Output of a DFT surrogate for real and hypothetical materials

[ML-r2SCAN with HSE06 band edges] Rh2Si on AlN(0001) (remark: this method failed a lab check): φBn = 2.70 eV
[ML-r2SCAN with HSE06 band edges] TiSe–Si(110) interface (remark: this method failed a lab check): φBn = 0.47 eV
[ML-r2SCAN with HSE06 band edges] ScB₁₂–ZnTe(001) interface (remark: this method failed a lab check): φBn = 0.95 eV
[ML-r2SCAN with HSE06 band edges] HfNi2Si2 on CdS(0001) (remark: this method failed a lab check): φBn = -0.15 eV
[ML-r2SCAN with HSE06 band edges] Mo₂C–β-Ga₂O₃(001) interface (remark: this method failed a lab check): φBn = 0.45 eV
[ML-r2SCAN with HSE06 band edges] Ta2Co on β-Ga2O3(100) (remark: this method failed a lab check): φBn = 0.16 eV
[ML-r2SCAN with HSE06 band edges] WC–AlGaSb₂(001) interface (remark: this method failed a lab check): φBn = 0.44 eV
[ML-r2SCAN with HSE06 band edges] MoNi₃–c-BN(110) interface (remark: this method failed a lab check): φBn = 3.02 eV
[ML-r2SCAN with HSE06 band edges] YRh₅–diamond(001) interface (remark: this method failed a lab check): φBn = 4.17 eV
[ML-r2SCAN with HSE06 band edges] Sc₂Pt–Si(111) interface, with Ge segregation (remark: this method failed a lab check): φBn = 0.25 eV
[ML-r2SCAN with HSE06 band edges] Ti₂Cu₃–InGaP₂(001) interface (remark: this method failed a lab check): φBn = 0.72 eV
[ML-r2SCAN with HSE06 band edges] ScZn₁₂–SiGe(001) interface (remark: this method failed a lab check): φBn = 0.47 eV
[ML-r2SCAN with HSE06 band edges] Cu₂As–Si(110) interface (remark: this method failed a lab check): φBn = 0.54 eV
[ML-r2SCAN with HSE06 band edges] ZrZn–c-BN(001) interface (remark: this method failed a lab check): φBn = 3.12 eV
[ML-r2SCAN with HSE06 band edges] ScAg on ZnO(000-1) (remark: this method failed a lab check): φBn = -0.10 eV
[ML-r2SCAN with HSE06 band edges] CuZn–Si(110) interface, with La segregation (remark: this method failed a lab check): φBn = 0.49 eV